Ir1 La6 Pt5 in C2/m, #12
functional: ML-DFT-r2SCAN
maximum plasma frequency: 4.65 eV

Sr6AgZn in I4/mmm
functional: ML-DFT-r2SCAN
maximum plasma frequency: 3.34 eV

Zr3NbFe4 in P4/mmm
functional: ML-DFT-r2SCAN
maximum plasma frequency: 3.86 eV

Al1 Mg5 Pd4 in P4/mmm, #123
functional: ML-DFT-r2SCAN
maximum plasma frequency: 6.45 eV

Ba1 Sc3 Zn2 in Cmcm, #63
functional: ML-DFT-r2SCAN
maximum plasma frequency: 2.13 eV

Nb2 O8 Ti1 W1 in C2/m, #12
functional: ML-DFT-r2SCAN
maximum plasma frequency: 2.43 eV

Sc2GeGa3 in P63/mmc
functional: ML-DFT-r2SCAN
maximum plasma frequency: 3.82 eV

Ba2GeBiP in P21/m
functional: ML-r2SCAN+rVV10
maximum plasma frequency: 1.15 eV